LaPd₃(100) contact to cubic CdSe(110) / ML-r²SCAN+rVV10 with HSE06 band edges (remark: this method failed a lab check) / electron barrier -0.05 eV